# Learned estimates of DFT results (not first-principles results)

Formula  Theory  Unrelaxed work of adhesion [J/m^2]
NbN (100) contact to 1L InSe  ML-r2SCAN+rVV10  1.52